# ML estimates for materials that may not exist

- Zr$_{2}$SiO$_{6}$ (I4$_{1}$/a): ML-r²SCAN shear modulus μ 86 GPa
- Mo3P on InP(001): ML-r²SCAN specific interfacial energy 0.76 J m-2
- Ba(PF$_{6}$)$_{2}$ (P$\bar{4}$m2): ML-r2SCAN+rVV10 CBM effective mass 0.70 mₑ
- amorphous Ba71Cu29 oxide: ML-r2SCAN+rVV10 (remark: a learned potential made the glass) E-modulus 40.9 GPa
- Sr3Bi24ThRu24S4 (R3m), (0001) surface: ML-RPBE RPBE-calculated hydrogen adsorption energy ΔE_H* -0.31 eV
- BaZrCd$_{2}$Cu$_{4}$O$_{11}$ (P4/mbm): ML-r²SCAN CBM effective mass 2.01 mₑ
- Cu$_{2}$SiTe$_{3}$ (Cmc2$_{1}$), Al interstitial defect ($\mathrm{Al_{i}}$): an ML model of the study of a defect (r2SCAN, against HSE06's band edges) (remark: further charges may be stable) formation energy of the defect with the Fermi level at mid-gap, under growth conditions that favour it 2.86 eV
- a-Si$_{0.8}$Sc$_{0.2}$O$_{1.38}$N$_{0.35}$/Ge interface: ML-r2SCAN with hybrid band edges (remark: a learned potential made the glass; this method failed a lab check) conduction band offset (barrier for electrons) 3.59 eV
- YNiIr$_{2}$ (Pnma): ML-r²SCAN formation energy per atom -0.57 eV per atom
- amorphous Co$_{32}$Y$_{30}$B$_{15}$P$_{23}$: ML-r²SCAN (remark: a learned potential made the glass) dens. 5.59 g cm⁻³
- BaSr$_{4}$Ga$_{2}$O$_{8}$ (I4/mmm): ML-HSE06 ε$_{∞}$ 3.51
- Al$_{15}$AsN$_{16}$(100) surface (Im$\bar{3}$m): ML-r²SCAN surface formation energy 1.22 J m-2